Estimates, from a fitted model

ML-estimated energy gap [electronvolts]
CsPdI0.18Br2.82 = 1.7
Si0.97Sn0.03 = 1.0
C2/m Pd(TeO4)2 = 1.9
Ba2NaCu3Se5 = 0.42
Cs2Ru0.92Au0.08Cl6 = 1.5
Zn(AgS)2 = 1.7
BaZn2Br6 = 5.2
KPr2Ag3Se5 = 1.7
MoFe(AsO3)2 = 1.5
MgBi2ZnO5 = 2.8
Mg0.16Mn0.84SiN2 = 3.7
P63/mmc F2 = 6.3
CeCd2.8Be0.2P3 = 0.8
C2/m InSb2O4Br = 2.6
CeSe3Sr = 1.6
Sc4BeGa4Bi4O19 = 3.3
InAg1.75Sb5.75Te11 = 0.34
Cd0.7125Zn0.0375In2.1Ag0.2Te4 = 0.9
K6Ta2.73Nb1.27S22 = 1.9
Rb2Sn(PSe3)2 = 2.0
I-42d RbFeTe2 = 0.56
Ho2MnNi0.97Pd0.03O6 = 1.6
Ca9Ga2W3O21 = 3.9
Cs1.5K0.5Te3 = 0.9
NbNdS4 = 1.6
Cs1.98Rb0.02AgI3 = 3.8
Ba3Br2ClO5 = 4.0
ClNNi2 = 1.7
Cu2ZnSnS0.6Se3.4 = 1.1
Al0.85Ga0.15As0.7Sb0.3 = 1.7
Zn2SeSO7 = 5.2
Na0.87Al0.13O2 = 3.1